Machine-learning estimates, not calculations

With estimated HSE06, we obtain for the B_Zr-Mg_Zr pair in monoclinic ZrO2 in P21/c a binding energy (positive if they attract) (B_Zr(+1) + Mg_Zr(0) → B_Zr–Mg_Zr(+1)) of 1.43 eV. With ML-r2SCAN, we obtain for the +2 state of interstitially diffusing C in α-Al2O3 an energy barrier for diffusion (excluding formation) of 2.44 eV. Calculations on B at a site normally held by C and Cl on the C sublattice on neighbouring sites in 3C-SiC with ML-predicted HSE06 yield a charge-neutral pair binding energy of 2.37 eV. With ML-predicted HSE06, we obtain for a single Al atom replacing Hf paired with the Si-on-O substitution at nearest-neighbour distance in monoclinic HfO2 (remark: shallow levels aren't counted) a ε(+3/+1) − E_V of 3.07 eV. Calculations on carbon substituting for aluminum paired with an extra, interstitial chromium atom in w-AlN with ML-estimated HSE06 (remark: shallow levels aren't counted) yield a transition level for -1/-2 relative to the VBM of 4.67 eV. With ML-predicted r2SCAN, we obtain for Fe migration by the interstitial mechanism in TiO2 in P42/mnm (rutile, charge +3) a hopping barrier for long-range diffusion of 1.05 eV.